Estimated by a model fitted to DFT

1. baddeleyite-type hafnium dioxide, pair made of a Sr-on-Hf substitution and Fe in an interstitial position (Sr_{Hf}–Fe_{i}): ML-predicted HSE (remark: shallow levels aren't counted) (3+/2+) triple donor level above the valence band 0.18 eV